Rough figures, taken from calculations and perturbed at random

alpha-alumina (space group R-3c), fluorine–magnesium defect pair (F_O–Mg_Al) by approximate hybrid DFT (HSE06) -> pairing energy for F_O⁺ + Mg_Al⁻ -> (F_O–Mg_Al)⁰ (isolated defects minus complex) 1.1 eV
InGaZnO4 (space group P2/m), W on In's site next to interstitial H, an ordered alloy by approximate hybrid DFT (HSE06) (remark: W_In–H_i(+4) may not be converged; W_In(+3) may not be converged) -> pairing energy for W_In³⁺ + H_i⁺ -> (W_In–H_i)⁴⁺ (isolated defects minus complex) -0.37 eV
2H-molybdenum disulfide, chlorine–chlorine defect pair (Cl_S–Cl_S) by approximate hybrid DFT (HSE06) (remark: Cl_S–Cl_S(+2) has its parts in two layers) -> charge-state transition level (+/2+) under the CBM 1.03 eV
monoclinic hafnium oxide, silicon–oxygen defect pair (Si_Hf–O_i) by approximate hybrid DFT (HSE06) -> charge-state transition level (0/+) referenced to the VBM 1.2 eV
silicon, carbon–chlorine defect pair (C_Si–Cl_i) by approximate hybrid DFT (HSE06) (remark: the host may rearrange around C_Si–Cl_i(0)) -> charge-state transition level (0/+) referenced to the VBM 1.06 eV
C (space group Fd-3m), Si migration by the interstitial mechanism, diamond-cubic, charge 0, unpaired electrons: 2 by approximate DFT (r2SCAN) (remark: If the spin changes on the way, to 0 unpaired electrons, the barrier in r2SCAN could be as low as 4.75 eV; If the spin changes on the way, to 0 unpaired electrons, the barrier in HSE06 could be as low as 4.83 eV, or lower if opposite spins part) -> three-dimensional migration energy 6.48 eV
zincblende boron nitride, diffusion of interstitial nickel, q = 0 by approximate hybrid DFT (HSE06) -> three-dimensional migration energy 0.95 eV
gallium phosphide, diffusion of interstitial boron, q = +1 by approximate DFT (r2SCAN) -> three-dimensional migration energy 1.21 eV